| crystal | space group | case | method | result |
|---|---|---|---|---|
| Sc2FeCuAu2 | #160 | - | ML-DFT-r2SCAN | v_m 2.19 km s⁻¹ |
| LuZnAsO | #129 | (1 0 1)-oriented surface, from the bulk band edges | ML-DFT-r2SCAN | conduction band minimum below the vacuum level 2.56 eV |